Read every value below as a machine-learned estimate of what the stated method would give, not as a calculation or measurement. Some random noise has been added.

In this work, the association energy for neutral pair from neutral constituents (> 0 is attractive) for Sb on Ge's site next to interstitial vanadium in diamond-cubic Ge (Fd-3m) at the ML-estimated hybrid DFT (HSE06) level is 0.6 eV.
For a defect pair of a niobium-for-silicon substitution and a cadmium-for-germanium substitution (Nb_{Si}–Cd_{Ge}) in zincblende SiGe (F-43m, #216, atomically ordered alloy), we find the ML-estimated hybrid DFT (HSE06) E_bind for neutral pair from neutral constituents (energy released on pairing) to be 1.3 eV.
If ML-estimated hybrid DFT (HSE06) is used for a Li–Li defect pair (Li<sub>Ge</sub>–Li<sub>i</sub>) in α-germanium, the resulting E<sub>b</sub> (neutral pair from neutral constituents, isolated defects minus complex) is about 1.6 eV.
This section concerns the Co_i–Mn_Si pair in elemental silicon-I, whose complex binding energy (energy released on pairing) for neutral defects in ML-estimated hybrid DFT (HSE06) is about 2.07 eV.
Here the stepwise interstitial binding energy for one B atom in an interstitial position attached to the In2V cluster in diamond-cubic Ge (Fd-3m) (remark: all defects neutral) is given by ML-estimated hybrid DFT (HSE06) as 4.0 eV.
When the (N_i–Y_Ge) defect complex in α-Ge is treated with ML-estimated hybrid DFT (HSE06), the complex binding energy for neutral pair from neutral constituents (positive = bound) is 2.1 eV.
